Estimates for ideal, clean interfaces

P4/mmm TaRu(110) on P4/mmm BaNb7O9(001) was studied in ML-estimated r²SCAN+rVV10, where its work per unit area to separate the interface into two free surfaces equals 2.41 J/m2.

Within ML-estimated r²SCAN+rVV10, the P4/nmm TaMoN(001)/Pm-3m BaSnO3(100) interface (remark: this method failed a lab check: work of separation) is found to have a work per unit area to separate the interface into two free surfaces of 2.35 J/m2.

the Fd-3m Ge(111)/F-43m ZnSe(110) interface was studied in ML-estimated r²SCAN+rVV10, where its work per unit area to separate the interface into two free surfaces equals 0.86 J/m2.

the Fm-3m DyH2(111)/P-3m1 Mg3Nb6O11(10-10) interface was studied in ML-estimated r²SCAN+rVV10 (remark: this method failed a lab check: work of separation), where its work per unit area to separate the interface into two free surfaces equals 2.25 J/m2.

Within ML-estimated r²SCAN+rVV10, the P63/mmc Er(0001)/R-3m B6As(0001) interface (remark: this method failed a lab check: work of separation) is found to have a work per unit area to separate the interface into two free surfaces of 3.83 J/m2.

the I4/mmm Gd2BiO2(001)/Fd-3m HfW2(100) interface was studied in ML-estimated r²SCAN+rVV10, where its work per unit area to separate the interface into two free surfaces equals 3.37 J/m2.

Within ML-estimated r²SCAN+rVV10, the Pm-3m Fe4N(100)/I4/mmm CaO2(001) interface (remark: this method failed a lab check: work of separation) is found to have a work per unit area to separate the interface into two free surfaces of 6.56 J/m2.

Within ML-estimated r²SCAN+rVV10, P63/mmc CuS(0001) on P-6m2 MoP(10-10) is found to have a work per unit area to separate the interface into two free surfaces of 1.6 J/m2.

the P6/mmm LaCu2(10-11)/Fm-3m PtIn2(111) interface was studied in ML-estimated r²SCAN+rVV10, where its work per unit area to separate the interface into two free surfaces equals 2.03 J/m2.

a film of Sc(0001) on Ti-terminated CaTiO3(010) was studied in ML-estimated r²SCAN+rVV10 (remark: this method failed a lab check: a work of adhesion's change between two substrates), where its reversible work per unit area to separate the interface into two free surfaces equals 2.92 J/m2.

Within ML-estimated r²SCAN+rVV10, the P63/mmc Mg(0001)/P63/mmc ZrNi3(0001) interface is found to have a work per unit area to separate the interface into two free surfaces of 2.68 J/m2.

Within ML-estimated r²SCAN+rVV10, the I4/mcm Fe2B(101)/Pmmn Cu3Ge(001) interface is found to have a work per unit area to separate the interface into two free surfaces of 2.96 J/m2.

a film of Zn(0001) on YAlO3(010) was studied in ML-estimated r²SCAN+rVV10 (remark: this method failed a lab check: a work of adhesion's change between two substrates), where its reversible work per unit area to separate the interface into two free surfaces equals 1.34 J/m2.

Within ML-estimated r²SCAN+rVV10, the Pm-3m HoTl(110)/C2/c LiTa3O8(110) interface (remark: this method failed a lab check: work of separation) is found to have a work per unit area to separate the interface into two free surfaces of 1.9 J/m2.

F-43m CdS(100) on P4/nmm NdOCl(001) was studied in ML-estimated r²SCAN+rVV10, where its work per unit area to separate the interface into two free surfaces equals 0.51 J/m2.

Within ML-estimated r²SCAN+rVV10, the P4/mmm TiAlN2(001) [rock salt (100)]/P41212 Ti5Si4(001) interface is found to have a work per unit area to separate the interface into two free surfaces of 3 J/m2.